Formula & Space group & Case & Method & Remark & (0/−) defect level above the top of the valence band [eV] \\
\hline
CuGaS2 & P-4m2, tetragonal & V_Cu & ML-DFT-HSE06 & further charges may be stable & 0.1 \\